Surrogate-model predictions.

With ML-r²SCAN+rVV10, we obtain for Bi4Te7 (bismuth telluride) (P-42m) a bulk modulus of 28 GPa. Calculations on the (311) face of Ni7VO8 (nickel vanadium oxide) (Fm-3m) with ML-r2SCAN yield an ionization energy of 3.6 eV. Calculations on As on S's site in Ag3Rh3P2S8 (P1) with ML-r²SCAN with HSE06 band edges (remark: further charges may be stable) yield a transition level above valence band (0/-1) of 0.5 eV. Calculations on Ni3Cr2NbP6O24 (P1) with ML-r²SCAN+U yield a hole mass of 16 m_e. With ML-r2SCAN, we obtain for Mg2OSe (R-3m) a bulk modulus of 100 GPa. With ML-r²SCAN+rVV10, we obtain for Ba2Li2SeS2 (C2/m) a hole mass of 1.1 m_e. Calculations on Y3Cu6Ga5 intermetallic (Immm) with ML-r2SCAN yield a phonon-limited resistivity at 300 K of 36 μΩ cm. With ML-r²SCAN+rVV10 with HSE06 band edges, we obtain for aluminum incorporated on the magnesium sublattice (AlMg) in CdMgTeSe (R3m) (growth conditions giving the lowest defect formation energy) (remark: further charges may be stable) a formation energy with Fermi level in mid gap of 0.1 eV. With ML-r2SCAN, we obtain for Mn2NC (P6_3/mmc) a bulk modulus of 201 GPa. With ML-r²SCAN+rVV10, we obtain for TlF·2H2O (Pmc2_1) a hole mass of 2.0 m_e. Calculations on TiYbSbO6 (P312) with ML-r2SCAN yield a mean electron mass of 23 m_e. With ML-r2SCAN, we obtain for Ba12H16SeS (Cmmm) a shear modulus of 17 GPa. Calculations on the (10-10) face of MgAl3 intermetallic (P6_3/mmc) with ML-RPBE yield an adsorption energy of OH by RPBE of -1.1 eV. Calculations on silicon incorporated on the gallium sublattice (SiGa) in GaAl3P4 (gallium aluminum phosphide) (P-43m) with ML-r²SCAN with HSE06 band edges (remark: further charges may be stable) yield a transition level above valence band (+1/0) of 2.2 eV. With an ML model of a learned potential, we obtain for amorphous Mg54Se46 oxynitride with 33% N a density of 3.7 g/cm³. With ML-HSE06, we obtain for La2InAlO6 (lanthanum indium aluminum oxide) (P2_1/c) an energy of formation of -3.0 eV/atom.